At the ML-r2SCAN with HSE06 band edges level, O-site Cl in magnesium hafnium oxide MgHfO₃ [C2/c, #15] (remark: further charges may be stable) shows a transition level above valence band (+1/0) of 5.25 eV.
At the ML-r2SCAN+rVV10 level, Tl₂TcI₄Br₂ [C2/m, #12] shows an estimated band gap of 1.09 eV.